| Formula | Theory | Remark | Young's modulus [GPa] |
|---|---|---|---|
| Ir7Si3 metallic glass | ML-r2SCAN meta-GGA | a learned potential made the glass; the modulus is about 15% above a fully relaxed glass's | 166 |